| Formula | Symmetry | Method | Drude plasma frequency [eV] |
|---|---|---|---|
| cubic CrMnPt14 | P213 | ML-r²SCAN | 4.2 |
| hexagonal BaPd4In6 | P-6m2 | ML-r²SCAN | 4.8 |
| monoclinic Pd5Sb | C2/m | ML-r²SCAN | 4.5 |
| orthorhombic Ca2Ir3As4 | Fmmm | ML-r²SCAN | 2.5 |
| Y5Mg3Co10Ag2 | C2 | ML-r²SCAN | 2.3 |
| La2ZnGe2 | P21/m | ML-r²SCAN | 1.5 |
| cubic MnRuCoSn | F-43m | ML-r²SCAN | 3.6 |
| CaYP2 | R-3m | ML-r²SCAN | 3.7 |